The numbers that follow are not calculations or measurements: all are machine-learned estimates of what the specified method would give. Some random noise has been added.

The binding energy (positive if they attract) (between neutral defects) obtained with surrogate HSE06 hybrid DFT for a vacancy of Ti next to interstitial Li in anatase TiO2 (I41/amd) is 4.23 eV.
In the case of the Cu(111)/IrO2(101) interface with 10.2 atoms of S per square nanometre (remark: not checked against measurements), the relaxed separation work from surrogate r2SCAN meta-GGA is 1.0 J m-2.
Using surrogate HSE06 hybrid DFT, we find that the binding energy Eb (neutral pair from neutral constituents, positive if bound) for arsenic at the germanium position neighboring oxygen at the germanium position in zinc blende Si₀.₅Ge₀.₅ (an ordered alloy) is 0.4 eV.
Question: For Ge containing interstitial Hf attached to a complex of one vacancy and three Se on adjoining lattice sites, what is the incremental binding energy (separate cluster and interstitial minus the combined complex, all neutral) in surrogate HSE06 hybrid DFT? Answer: about 2.2 eV.
Density functional theory with surrogate r2SCAN meta-GGA puts the bulk-to-interface transfer energy (dopant energy at the best interface site minus that in the semiconductor) for Te on the Si sublattice in the interfacial region of La3In/Si(100) (remark: an idealized interface) at -2.93 eV.
[surrogate r2SCAN+rVV10] The work of separation for the Pd(001)/β-silicon nitride-structured Si3N4(0001) stack with S at a dose of 5.3e14 cm^-2 between the layers (remark: this method failed its lab check) is 0.8 J m-2.
[surrogate HSE06 hybrid DFT] The complex binding energy for neutral pair from neutral constituents (energy released on pairing) for the Mn_Si-Ta_i associate in diamond cubic silicon (Fd-3m, #227) is 3.0 eV.
The short answer is that the surrogate HSE06 hybrid DFT complex binding energy (sum of the two neutral formation energies minus that of the neutral pair) for an added O atom on top of the layer adjacent to one Cr atom in place of a host W atom in monolayer WS2 is 1.5 eV.
With exchange and correlation described by surrogate r2SCAN+rVV10, the relaxed work of adhesion for Sn(100) in contact with CoSi2(111) across an interface containing 4.9e14 atoms/cm² of F (remark: this method has passed no lab check, and failed one on pairs that react) is 1.02 J m-2.
For interstitial Sc at the boundary between Ge(100) and a film of LaSi (FeB type) (remark: an idealized interface), the segregation energy (final minus initial energy as the dopant leaves the semiconductor interior for the best interface site) at the surrogate r2SCAN meta-GGA level of theory is about -2.9 eV.
System: Mo-ended MoB2(0001) coated with Bi(0001), with S impurities at 1.3e15 cm⁻² at the boundary (remark: not checked against measurements); functional: surrogate r2SCAN meta-GGA; relaxed adhesion energy (work per area to split the interface, minimized over which surface keeps the impurity): 0.1 J m-2.
Next is the Mn$_\text{i}$–H$_\text{i}$ pair in monoclinic HfO$_2$ (#14), where surrogate HSE06 hybrid DFT puts the binding energy of the complex for neutral pair from neutral constituents (> 0 is attractive) at 0.95 eV.
Note that the surrogate HSE06 hybrid DFT defect-pair binding energy for monolayer WS2 containing the Ru adatom and an extra Ti atom on the monolayer as nearest neighbours (remark: all defects neutral) is 2.8 eV.
Note that the surrogate HSE06 hybrid DFT binding energy Eb (energy released on pairing) for neutral pair from neutral constituents for As on N's site next to Na on Si's site in beta-Si3N4 (P63/m) is about 5.6 eV.
Note that the surrogate r2SCAN meta-GGA interfacial work of separation for the CuAu(101)-on-Zr-ended ZrB2(0001) interface carrying 3.8 F atoms per square nanometre (remark: not checked against measurements) is about 1.8 J m-2.
In this work, the interface segregation energy (referenced to the dopant inside the semiconductor, negative if the best interface site attracts it) for an interface between Rh and Si(111) containing an extra Ag atom between lattice sites (remark: an idealized interface) at the surrogate r2SCAN meta-GGA level is -2.90 eV.
Note on the Re–vacancy complex (Re_Ti–V_O) in anatase TiO2 (I4_1/amd, No. 141): E_bind (positive means attraction) for neutral pair from neutral constituents with surrogate HSE06 hybrid DFT is about 1.6 eV.
